cubic MgPd(110)/orthorhombic Bi2S3(100) junction by ML-r2SCAN+rVV10 (remark: this method failed a lab check) => work of separation 1.01 J m⁻²
As27B26Ga [F-43m, cubic] by ML-r2SCAN meta-GGA => estimated band gap 1.28 eV
SeTe2Zn3 [Cc, monoclinic], Li at the Zn position (Li_Zn) by ML-DD-RSH-CAM (remark: further charges may be stable) => (0/-1) acceptor level above the valence band 0.03 eV
amorphous In8Se92 by ML-r2SCAN+rVV10 (remark: a learned potential made the glass) => ΔEf -0.02 eV atom⁻¹